Estimates for ideal, clean interfaces

Crystal; Theory; Remark; Work of separation [J m⁻²]
Cmcm ZrSi2(001) on Fd-3m LaRh2(110); estimated r2SCAN+rVV10; -; 3.9
BaF2(110) grown on cubic CdS(100); estimated r2SCAN+rVV10; -; 0.6
Co2FeSi(110) grown on Ag2F(10-10); estimated r2SCAN+rVV10; -; 2.2
YMg(100) grown on Al(100); estimated r2SCAN+rVV10; -; 2.3
CoAl(110) on a PbF2(111) (fluorite type) substrate; estimated r2SCAN+rVV10; this method failed a lab check: a work of adhesion's change between two substrates; 1.1
Pt(111) grown on Ta2Se3(10-1); estimated r2SCAN+rVV10; -; 1.5
Ta2C(01-11) grown on cubic C(110); estimated r2SCAN+rVV10; this method failed a lab check: work of separation; 4.2
ZnAs(100) grown on ferroelectric orthorhombic ZrO2(100); estimated r2SCAN+rVV10; -; 0.7
trigonal La2O3(0001) grown on CaMoO4(001); estimated r2SCAN+rVV10; -; 0.9
V(110) on ZrSi(210) (FeB structure); estimated r2SCAN+rVV10; this method has passed no lab check, and failed one on pairs that react; 3.8
Ti3AlC(110) grown on CaPtF6(01-12); estimated r2SCAN+rVV10; this method failed a lab check: work of separation; 5.8
SiO2(100) (P4_12_12) grown on Bi2MgO6(110); estimated r2SCAN+rVV10; -; 2.7
LiGa(111) grown on AuSn(10-10); estimated r2SCAN+rVV10; -; 1.4
V5Si3(110) grown on Cr3C(010); estimated r2SCAN+rVV10; -; 5.6
Cu6Sn5(100) grown on Ca2Si(011); estimated r2SCAN+rVV10; this method failed a lab check: work of separation; 1.9
PaAs2(001) grown on CuTe(001); estimated r2SCAN+rVV10; -; 0.6
TiAl(101) on a V2C(110) (ζ-Fe2N type) substrate; estimated r2SCAN+rVV10; this method has passed no lab check, and failed one on pairs that react; 4
Pm-3m YMg(100) on Pnma NiSi(001); estimated r2SCAN+rVV10; -; 3.5
LaRu2(110) grown on LiO(11-20); estimated r2SCAN+rVV10; this method failed a lab check: work of separation; 5
Sb2Te3(0001) grown on CaZnF4(001); estimated r2SCAN+rVV10; -; 0.3
Nb2C(100) grown on Rb2S3(110); estimated r2SCAN+rVV10; this method failed a lab check: work of separation; 1.7
Fm-3m K2Se(111) on P-3c1 Mg4Ta2O9(0001); estimated r2SCAN+rVV10; -; 1.4
P63/mmc Zn(0001) on P-4m2 Si3Ge(110) [diamond structure (100)]; estimated r2SCAN+rVV10; this method failed a lab check: work of separation; 1.7
Pmmn Ag3Sn(001) on P6/mmm TiB2(10-12); estimated r2SCAN+rVV10; -; 2.4